At the ML-r²SCAN+U level, the (1 0 0) surface of BaMnP2O7 (P-1, #2) (from the bulk band edges) shows an ionization energy of 5.74 eV. According to ML-HSE06, the (2 1 0) surface of SrO (Pbcm, #57) (from the bulk band edges) has an ionization energy of 4.44 eV. According to ML-HSE06, the (0 0 1) surface of Mg2Sc2Te5 (C2/c, #15) (from the bulk band edges) has an ionization energy of 5.37 eV. According to ML-r²SCAN+U, the (01-12) surface of MnSi(BO3)2 (R-3, #148) (from the bulk band edges) has an ionization energy of 7.60 eV. According to ML-r2SCAN, the (0001) surface of BaMg2(PO4)2 (R-3) (from the bulk band edges) has an ionization energy of 5.20 eV. According to ML-r2SCAN, the (100) surface of CaGa2O4 (Pna21) (from the bulk band edges) has an ionization energy of 6.78 eV. At the ML-HSE06 level, the (1 0 0) surface of K2Mg2BiSb (P4mm, #99) (from the bulk band edges) shows an ionization energy of 3.58 eV. At the ML-r²SCAN+U level, the (1 0 -2) surface of C12H17ClO3 (P-1, #2) (from the bulk band edges) shows an ionization energy of 5.67 eV. According to ML-r2SCAN, the (22-1) surface of Cd2VO3(PO4) (Cm) (from the bulk band edges) has an ionization energy of 7.69 eV. According to ML-r2SCAN, the (21-30) surface of Nd4MnOSe6 (P6_3mc, #186) (from the bulk band edges) (remark: 4f levels left out) has an ionization energy of 5.56 eV. At the ML-HSE06 level, the (1 1 1) surface of SbS2 (Pa-3, #205) (from the bulk band edges) shows an ionization energy of 5.13 eV. At the ML-HSE06 level, the (1 1 0) surface of Sr2As2O7 (C2/m, #12) (from the bulk band edges) shows an ionization energy of 7.09 eV. At the ML-HSE06 level, the (010) surface of Hg2Se5 (Cc) (from the bulk band edges) shows an ionization energy of 5.70 eV. According to ML-HSE06, the (1 1 0) surface of Sc2Ge2O7 (C2/m, #12) (from the bulk band edges) has an ionization energy of 8.86 eV. At the ML-r2SCAN level, the (3 1 0) surface of Ce4Si2O7S3 (I4_1/amd, #141) (from the bulk band edges) shows an ionization energy of 4.23 eV. According to ML-HSE06, the (010) surface of Ce2Si2S7 (P-1) (from the bulk band edges) has an ionization energy of 6.63 eV. At the ML-HSE06 level, the (1 0 0) surface of CoIn(PO4)2 (I-4m2, #119) (from the bulk band edges) shows an ionization energy of 9.13 eV. At the ML-HSE06 level, the (1 1 6) surface of CoGaS2 (I-42d, #122) (from the bulk band edges) shows an ionization energy of 6.37 eV. At the ML-HSE06 level, the (1 1 0) surface of Sc2O3 (Cmc2_1, #36) (from the bulk band edges) shows an ionization energy of 6.82 eV. According to ML-r²SCAN+rVV10, the (0 1 0) surface of K3P4 (Fdd2, #43) (from the bulk band edges) has an ionization energy of 2.57 eV. At the ML-r²SCAN+U level, the (100) surface of RbVOBr4 (C2) (from the bulk band edges) shows an ionization energy of 7.11 eV. At the ML-HSE06 level, the (2 0 1) surface of Mg2HfSe4 (Cmmm, #65) (from the bulk band edges) shows an ionization energy of 5.94 eV. According to ML-r2SCAN, the (10-1) surface of BaV2O6 (C2/m) (from the bulk band edges) has an ionization energy of 7.54 eV. According to ML-HSE06, the (2 1 0) surface of Gd2SeO5 (Pnma, #62) (from the bulk band edges) has an ionization energy of 6.80 eV. According to ML-HSE06, the (1 0 0) surface of Sc2SnS4 (Pnma, #62) (from the bulk band edges) has an ionization energy of 5.36 eV. At the ML-HSE06 level, the (1 0 1) surface of AgSbSiO5 (Pnna, #52) (from the bulk band edges) shows an ionization energy of 7.58 eV. At the ML-r2SCAN level, the (101) surface of InAlN2 (I-42d) (from the bulk band edges) shows an ionization energy of 5.31 eV. At the ML-r²SCAN+rVV10 level, the (101) surface of Li2CdHfTe4 (I-42m) (from the bulk band edges) shows an ionization energy of 5.59 eV. At the ML-r2SCAN level, the (1 0 0) surface of C12H19O4P (P2_1, #4) (from the bulk band edges) shows an ionization energy of 5.42 eV. According to ML-r2SCAN, the (1 0 -1) surface of β-Zn3As2O6 (from the bulk band edges) has an ionization energy of 6.58 eV. According to ML-HSE06, the (001) surface of CsAlH4 (I41/a) (from the bulk band edges) has an ionization energy of 6.54 eV. According to ML-HSE06, the (0 0 1) surface of TlO(OH) (P2_1/m, #11) (from the bulk band edges) has an ionization energy of 7.52 eV.